Surrogate-model predictions

{"formula": "CsCl-type TbZn(100) on orthorhombic HfSi(210)", "xc": "ML-predicted r2SCAN+rVV10", "work of separation [J/m²]": 2.82}
{"formula": "Ir(111)–Sr-terminated SrHfO3(101) interface", "xc": "ML-predicted r2SCAN+rVV10", "remark": "this method failed a lab check: a work of adhesion's change between two substrates", "work of separation [J/m²]": 1.09}
{"formula": "A15 Nb3Te(111) on rhombohedral Bi2Te2Se(0001)", "xc": "ML-predicted r2SCAN+rVV10", "remark": "this method failed a lab check: work of separation", "work of separation [J/m²]": 2.02}
{"formula": "tetragonal Ni3P(100) on orthorhombic ScSi(111)", "xc": "ML-predicted r2SCAN+rVV10", "work of separation [J/m²]": 3.03}
{"formula": "delafossite PtCoO2(01-12) on cubic GaN(111)B", "xc": "ML-predicted r2SCAN+rVV10", "remark": "this method failed a lab check: work of separation", "work of separation [J/m²]": 1.99}
{"formula": "hexagonal TiB2(0001) on α-Pt2Si(101)", "xc": "ML-predicted r2SCAN+rVV10", "work of separation [J/m²]": 4.58}
{"formula": "monoclinic Ni3Sn4(20-1) on hexagonal MnAs(10-10)", "xc": "ML-predicted r2SCAN+rVV10", "work of separation [J/m²]": 1.69}
{"formula": "tetragonal FePt(100) on cubic LaRh2(110)", "xc": "ML-predicted r2SCAN+rVV10", "work of separation [J/m²]": 4.21}